* VS (vanadium monosulfide) (Pmmn, #59): ML-DFT-r2SCAN predicted band-gap energy 0.72 eV
* NbN(100)/single-layer InSe junction: ML-r2SCAN+rVV10 unrelaxed W<sub>sep</sub> 1.52 J/m^2
* TaIrO<sub>4</sub> (I4<sub>1</sub>md, #109): ML-r2SCANh static relative permittivity 22.5
* Nb<sub>3</sub>AgO<sub>8</sub> (Ibam, #72), point defect H<sub>i</sub>: ML-DFT-HSE06 (remark: further charges may be stable) (+/0) donor level above the valence band 2.83 eV
* Mg<sub>3</sub>Ir<sub>2</sub>AuTi<sub>3</sub> (P-62m, #189): ML-DFT-r2SCAN formation energy from the elements -0.58 eV atom⁻¹
* AgTaCaTe<sub>2</sub>S<sub>2</sub> (Fm-3m, #225): ML-r2SCAN+rVV10 formation energy from the elements -0.92 eV atom⁻¹
* Y7In8GaN8 (Pmmm): ML-DFT-r2SCAN formation energy from the elements -1.02 eV atom⁻¹
* Os<sub>8</sub>Rh<sub>2</sub>Ca(1 0 0) slab (Pbam, #55): ML-DFT-r2SCAN specific surface energy 2.17 J/m^2
* FeSiSe (Pbca), (001) surface, from the bulk band edges: ML-DFT-r2SCAN ionisation energy 5.17 eV
* Sn<sub>2</sub>Cu<sub>3</sub>O<sub>5</sub> (P2<sub>1</sub>/c, #14): ML-r2SCAN+rVV10 predicted band-gap energy 0.00 eV
* orthorhombic Y<sub>4</sub>C<sub>5</sub>(010) grown on tetragonal Zr<sub>3</sub>Ge(100): ML-r2SCAN+rVV10 (remark: this method failed a lab check) work of separation 3.37 J/m^2
* AgInTeS (Cc), neutral S vacancy, S-rich: ML-r2SCAN+rVV10 energy of formation 2.10 eV